| Crystal | Method | Remark | Static dielectric constant |
|---|---|---|---|
| a-TiO2-Nb2O5-Bi2O3 (molar ratio 86.4:11.4:2.3) | ML-DFT-r2SCAN | a learned potential made the glass | 31.3 |
| amorphous Hf89Te11 oxide | ML-DFT-r2SCAN | a learned potential made the glass | 18.8 |
| amorphous Ti43Se27Te14As16 | ML-DFT-r2SCAN | a learned potential made the glass | 20.7 |
| a-MgO-La2O3-SrO (molar ratio 66.3:12.4:21.3) | ML-DFT-r2SCAN | a learned potential made the glass | 15.1 |